CoZn2AlLa4 (Pmm2) | ML-r2SCAN meta-GGA | shear modulus: 17 GPa
Y3Cd8 (Immm) | ML-r2SCAN meta-GGA | shear modulus: 27 GPa